Surrogate-model predictions for possibly hypothetical materials:

According to ML-r2SCAN meta-GGA, BaAs2O6 [C2/c] (at T = 300 K) has an isotopically pure lattice thermal conductivity of 3 W/(m K).

According to ML-r2SCAN meta-GGA, protactinium oxide (Pa2O5) [Cmcm] (at T = 300 K) has an isotopically pure lattice thermal conductivity of 6 W/(m K).

According to ML-r2SCAN meta-GGA, Rb6Pt2PbO9 [I-42m] (at 300 K) has an isotopically pure lattice thermal conductivity of 0.8 W/(m K).

At the ML-r2SCAN+rVV10 level, AgY3GeSe7 [P6_3] shows a mean lattice thermal conductivity with one isotope of each element at 300 K by the Boltzmann equation in r2SCAN of 1.0 W/(m K).

At the ML-r2SCAN meta-GGA level, CdZn2Al6Ge3N12 [P1] shows a mean lattice thermal conductivity with one isotope of each element at 300 K by the Boltzmann equation in r2SCAN of 46 W/(m K).

At the ML-r2SCAN+rVV10 level, Al7AgAs8O24 [P-1] (at 300 K) shows an isotopically pure lattice thermal conductivity of 6 W/(m K).

According to ML-r2SCAN meta-GGA, rubidium potassium protactinium oxide (Rb2KPaO4) [P2/m] (at T = 300 K) has an isotopically pure lattice thermal conductivity of 2.6 W/(m K).

According to ML-r2SCAN meta-GGA, MgAg2GeSe4 [I-4] (at T = 300 K) has an isotopically pure lattice thermal conductivity of 0.5 W/(m K).

At the ML-r2SCAN meta-GGA level, CrIn3Ni10O16 [Cc] (temperature: 300) shows a mean lattice thermal conductivity with one isotope of each element at 300 K by the Boltzmann equation in r2SCAN of 14 W/(m K).

According to ML-r2SCAN meta-GGA, indium tin fluoride (InSnF7) [P2_1/c] (at T = 300 K) has an isotopically pure lattice thermal conductivity of 2.5 W/(m K).

At the ML-r2SCAN meta-GGA level, Hf2SnSb6O21 [C2/c] shows a mean lattice thermal conductivity with one isotope of each element at 300 K by the Boltzmann equation in r2SCAN of 16 W/(m K).

At the ML-r2SCAN meta-GGA level, cesium lutetium magnesium telluride (CsLuMgTe3) [Pna2_1] shows a mean lattice thermal conductivity with one isotope of each element at 300 K by the Boltzmann equation in r2SCAN of 0.7 W/(m K).